{"compound": "amorphous 41.8Nb2O5-38.3TeO2-19.9GeO2 (mol%)", "method": "ML-r2SCAN", "remark": "a learned potential made the glass", "static dielectric constant": 21.2}
{"compound": "amorphous Si20As43Te37", "method": "ML-r2SCAN", "remark": "a learned potential made the glass", "static dielectric constant": 14.6}
{"compound": "amorphous Zr0.94Al0.06O1.244N0.484", "method": "ML-r2SCAN", "remark": "a learned potential made the glass", "static dielectric constant": 26.7}
{"compound": "amorphous Si36Sb6In8Te50", "method": "ML-r2SCAN", "remark": "a learned potential made the glass", "static dielectric constant": 15.1}